A fitted model's guesses for real and hypothetical materials.

Au5Pt2NiLa4 (space group P4/mmm) | ML-r2SCAN meta-GGA | mean acoustic wave velocity 1.63 km s⁻¹
GaNb4N2As (space group R3m) | ML-r2SCAN meta-GGA | mean acoustic wave velocity 3.91 km s⁻¹
PtPdGa6Mn6Ca2Ba2 (space group P-3m1) | ML-r2SCAN meta-GGA | mean acoustic wave velocity 2.48 km s⁻¹
Sn2Ni2Ba (space group P-3m1) | ML-r2SCAN meta-GGA | mean acoustic wave velocity 2.26 km s⁻¹
WAl6Mn4O16 (space group I-43m) | ML-r2SCAN meta-GGA | mean acoustic wave velocity 3.77 km s⁻¹
PdZnCoAl (space group Pmmm) | ML-r2SCAN meta-GGA | mean acoustic wave velocity 3.40 km s⁻¹
Ag8Al4Mg2La3B12 (space group Im-3) | ML-r2SCAN meta-GGA | mean acoustic wave velocity 3.60 km s⁻¹
Rh6Sc5Y (space group Cmmm) | ML-r2SCAN meta-GGA | mean acoustic wave velocity 3.03 km s⁻¹
Tl2Pd3Ba (space group P6mm) | ML-r2SCAN meta-GGA | mean acoustic wave velocity 1.84 km s⁻¹
Se10H8Ag3ClPb2O4S2 (space group C2/c) | ML-r²SCAN+rVV10 | mean acoustic wave velocity 1.56 km s⁻¹
Nb3Zr3As2 (space group C2/m) | ML-r2SCAN meta-GGA | mean acoustic wave velocity 3.24 km s⁻¹
W8La3Hf (space group R3m) | ML-r2SCAN meta-GGA | mean acoustic wave velocity 2.21 km s⁻¹
InSc5Te6 (space group C2/m) | ML-r2SCAN meta-GGA | mean acoustic wave velocity 2.54 km s⁻¹
Ga3BeLi4O2 (space group P4/m) | ML-r2SCAN meta-GGA | mean acoustic wave velocity 4.08 km s⁻¹
Mg16Zr8Co21Pd3 (space group P4mm) | ML-r2SCAN meta-GGA | mean acoustic wave velocity 3.39 km s⁻¹
Ti10Ga2Fe3O30 (space group Pm) | ML-r2SCAN meta-GGA | mean acoustic wave velocity 4.50 km s⁻¹
ScMg2TiN2 (space group P63/mmc) | ML-r2SCAN meta-GGA | mean acoustic wave velocity 4.69 km s⁻¹
PtGa3In4LuHo3 (space group Pmm2) | ML-r2SCAN meta-GGA | mean acoustic wave velocity 2.48 km s⁻¹
Au6Pt11Ir9Zr6 (space group I4/mmm) | ML-r2SCAN meta-GGA | mean acoustic wave velocity 2.44 km s⁻¹
Al5CuZr2 (space group Pbam) | ML-r2SCAN meta-GGA | mean acoustic wave velocity 4.68 km s⁻¹
BaLaCo2N2 (space group P-4m2) | ML-r2SCAN meta-GGA | mean acoustic wave velocity 2.92 km s⁻¹
AuPdAgS4 (space group Imma) | ML-r2SCAN meta-GGA | mean acoustic wave velocity 2.08 km s⁻¹
BeIr4Al3 (space group P4/mmm) | ML-r2SCAN meta-GGA | mean acoustic wave velocity 3.67 km s⁻¹
Rh3As8 (space group R-3) | ML-r2SCAN meta-GGA | mean acoustic wave velocity 3.55 km s⁻¹
Mo2Cs3O7Cl (space group P63/mmc) | ML-r2SCAN meta-GGA | mean acoustic wave velocity 1.80 km s⁻¹
AlRuPd4Zr2 (space group P-3m1) | ML-r2SCAN meta-GGA | mean acoustic wave velocity 2.84 km s⁻¹
La2InBi (space group P21/m) | ML-r²SCAN+rVV10 | mean acoustic wave velocity 2.17 km s⁻¹
ZnGeS3 (space group Cm) | ML-r2SCAN meta-GGA | mean acoustic wave velocity 2.71 km s⁻¹
SnTiCoMg (space group F-43m) | ML-r2SCAN meta-GGA | mean acoustic wave velocity 3.13 km s⁻¹
BiZn4Y3La8O4 (space group Cmmm) | ML-r2SCAN meta-GGA | mean acoustic wave velocity 2.51 km s⁻¹
Hf3Rh2Pd (space group P4/mmm) | ML-r2SCAN meta-GGA | mean acoustic wave velocity 1.61 km s⁻¹
TaPt5Cu2 (space group I4/mmm) | ML-r2SCAN meta-GGA | mean acoustic wave velocity 2.47 km s⁻¹